ML-r2SCAN and r2SCAN+rVV10 predicts that monoclinic Bi₂F₁₂Mg (Pm, monoclinic) has a high-frequency dielectric constant ε∞ of 2.43.

ML-DFT-r2SCAN gives monoclinic B₃O₆Sb (C2, monoclinic) an ion-clamped dielectric constant (r²SCAN) of 3.30.

ML-DFT-r2SCAN predicts that hexagonal AsBBa₃O₃ (P6₃/mmc, hexagonal) has a high-frequency dielectric constant ε∞ of 4.89.

ML-DFT-HSE06 predicts that monoclinic In₃PTe₃ (Cc, monoclinic) has a high-frequency dielectric constant ε∞ of 9.4.

ML-DFT-r2SCAN gives orthorhombic MgN₄Ta₂ (Cmcm, orthorhombic) an ion-clamped dielectric constant (r²SCAN) of 10.1.

ML-r2SCAN+U and HSE06 predicts that Ba2Ra3Fe20Ni5O40 (P3m1) has a high-frequency dielectric constant ε∞ of 4.88.

ML-DFT-r2SCAN gives ScMgS2Br (C2/m) a high-frequency dielectric constant ε∞ of 5.26.

ML-DFT-r2SCAN predicts that tetragonal GeO₈SiTeZn₂ (P4₂nm, tetragonal) has an ion-clamped dielectric constant (r²SCAN) of 4.08.